ML-r2SCAN+rVV10 predicts that monoclinic manganese niobium telluride (MnNb4Te8) (C2/m) has an interband ε2 (0.75 eV) of 13.0.
ML-r²SCAN predicts that LaCuSbO (P4/nmm) has an interband ε2 (0.75 eV) of 7.2.
ML-r²SCAN gives TiPt9Zn2 (P4/mmm) an interband ε2 (0.75 eV) of 42.6.
ML-r²SCAN predicts that orthorhombic W-Mo-Cu-Ru compound WMoCuRu (Pmmm) has an interband ε2 (0.75 eV) of 54.
ML-r²SCAN predicts that orthorhombic Mn-Rh-Ga compound Mn2RhGa (Ima2) has an interband ε2 (0.75 eV) of 35.5.
ML-r²SCAN predicts that monoclinic Bi2CuO8Te (C2/m) has an interband ε2 (0.75 eV) of 9.2.
ML-r²SCAN gives hexagonal scandium iridium magnesium germanide (Sc3IrMg3Ge2) (P-62m) an interband ε2 (0.75 eV) of 28.9.
ML-r²SCAN gives tetragonal Ba-Mn-Sc compound BaMn4Sc2 (I4/mcm) an interband ε2 (0.75 eV) of 36.2.
ML-r²SCAN gives MgPd8Ga2 (P31m) an interband ε2 (0.75 eV) of 54.
ML-r²SCAN predicts that orthorhombic Ca3CuGa12La3Pt3W6 (Amm2) has an interband ε2 (0.75 eV) of 37.8.
ML-r²SCAN predicts that monoclinic Ag-Pt-In compound AgPt2In6 (C2/m) has an interband ε2 (0.75 eV) of 58.
ML-r²SCAN predicts that hexagonal scandium manganese boride (ScMnB4) (P6/mmm) has an interband ε2 (0.75 eV) of 29.4.
ML-r²SCAN gives hexagonal As11Cd2EuMn3Zr15 (P6/mmm) an interband ε2 (0.75 eV) of 43.0.
ML-r²SCAN predicts that tetragonal Ca-Ni-Au compound Ca5Ni2Au (I4/mcm) has an interband ε2 (0.75 eV) of 43.7.
ML-r²SCAN predicts that YPd2Zn9 (I41/amd) has an interband ε2 (0.75 eV) of 75.
ML-r2SCAN+U+rVV10 gives VF (R-3m) an interband ε2 (0.75 eV) of 3.58.
ML-r²SCAN predicts that orthorhombic As4B4CaLa3Rh12 (Cmcm) has an interband ε2 (0.75 eV) of 34.6.
ML-r²SCAN gives rhombohedral La-Sr-Mg compound La2SrMg9 (R-3m) an interband ε2 (0.75 eV) of 60.
ML-r²SCAN gives tetragonal Zr-In-Ga compound ZrInGa2 (P4/mmm) an interband ε2 (0.75 eV) of 42.9.
ML-r²SCAN predicts that Y2PdAu4Ni3 (P-4m2) has an interband ε2 (0.75 eV) of 51.0.
ML-r²SCAN gives ZrMg2Sb (P4/mmm) an interband ε2 (0.75 eV) of 19.5.
ML-r²SCAN gives tetragonal Mg-Ca-Al compound MgCa4Al2 (I4/mmm) an interband ε2 (0.75 eV) of 44.5.
ML-r²SCAN gives orthorhombic Ca-Pd-Au compound Ca5PdAu2 (Pbam) an interband ε2 (0.75 eV) of 47.6.
ML-r²SCAN predicts that rhombohedral vanadium chromium carbide (VCrC2) (R-3m) has an interband ε2 (0.75 eV) of 41.1.
ML-r2SCAN+rVV10 gives Ba4Pt2CuAg (P-6m2) an interband ε2 (0.75 eV) of 27.7.
ML-r²SCAN gives monoclinic strontium yttrium nickel carbide (Sr2Y2Ni3C5) (C2/m) an interband ε2 (0.75 eV) of 20.8.
ML-r²SCAN gives Zr4NbIn3 (P4/mmm) an interband ε2 (0.75 eV) of 43.9.
ML-r²SCAN predicts that RuScIrPt (Cc) has an interband ε2 (0.75 eV) of 66.
ML-r²SCAN predicts that Co3SnAs (Pmmn) has an interband ε2 (0.75 eV) of 39.3.
ML-r2SCAN+rVV10 gives rhombohedral iron sulfide (FeS3) (R-3m) an interband ε2 (0.75 eV) of 13.4.
ML-r²SCAN predicts that orthorhombic yttrium zinc silicide (YZn2Si) (Pnma) has an interband ε2 (0.75 eV) of 26.4.
ML-r²SCAN predicts that rhombohedral In-Ga compound In3Ga2 (R-3m) has an interband ε2 (0.75 eV) of 86.